Predictions of a model fitted to DFT for materials that may not exist:

formula; symmetry; theory; remark; result
Al0.5Ga0.5As0.625Sb0.375/Al0.25Ga0.75As0.375Sb0.625 interface (substrate: GaSb(110)); -; ML-HSE06 + SOC; this method failed a lab check; conduction band lineup (Al0.25Ga0.75As0.375Sb0.625 measured from Al0.5Ga0.5As0.625Sb0.375) -0.01 eV
Ba3Pd4Bi4; Immm; ML-r²SCAN; -; incompressibility 56 GPa
a-Si0.79Hf0.21O0.839N0.774; -; ML-r²SCAN+rVV10; a learned potential made the glass; per-atom formation energy -2.11 eV/atom
Hf2TaN3; P-3m1; ML-r²SCAN; -; heat of formation -1.62 eV/atom
AgMg(110)/IrSi(011) interface; -; ML-r²SCAN+rVV10; this method failed a lab check; work of separation W_sep 2.46 J m-2
cubic HfC(100) contact to hexagonal Si3N4(10-10); -; ML-r²SCAN+rVV10 with HSE06 band edges; this method failed a lab check; ΦBn 3.89 eV
Cu(111)/N-ended Ti3AlN(001) interface; -; ML-r²SCAN+rVV10; this method failed a lab check; work of separation W_sep 2.80 J m-2
AlAs/In0.875Al0.125As0.875Sb0.125 interface (substrate: In0.25Ga0.75As(001)); -; ML-HSE06 + SOC; this method failed a lab check; valence band lineup (AlAs measured from In0.875Al0.125As0.875Sb0.125) -0.84 eV